Compound	Method	Remark	Contact angle [degrees]
Cd(0001) on ZrO2(210) (polar orthorhombic hafnia structure)	ML-r2SCAN+rVV10	this method failed a lab check	58
Cd(0001)/corundum-structured Al₂O₃(011̄2)	ML-r2SCAN+rVV10	this method failed a lab check	69
Ca(001) on KTaO3(110) (cubic perovskite structure)	ML-r2SCAN+rVV10	this method failed a lab check	0
Au(001)/LaPO₄(010)	ML-r2SCAN+rVV10	this method failed a lab check	129
Pd(001)/Ta-terminated tungsten carbide-structured TaN(101̄1)	ML-r2SCAN+rVV10	this method failed a lab check	0
Cd(0001)/TiO2-terminated BaTiO₃(001)	ML-r2SCAN+rVV10	this method failed a lab check	54
CuPd(110) on NaTaO3(120) (orthorhombic perovskite structure)	ML-r2SCAN+rVV10	this method failed a lab check	126
Pt(111)/Ti₂N(110)	ML-r2SCAN+rVV10	this method failed a lab check	3
Ga(010) on LiF(001) (rock salt structure)	ML-r2SCAN+rVV10	this method failed a lab check	148
CoAl(110) on SiO2(101) (α-cristobalite structure)	ML-r2SCAN+rVV10	this method failed a lab check	153
W(110)/MoO₂(1̄01)	ML-r2SCAN+rVV10	this method failed a lab check	102
NiAl(110)/Al₂SiO₅(101)	ML-r2SCAN+rVV10	this method failed a lab check	127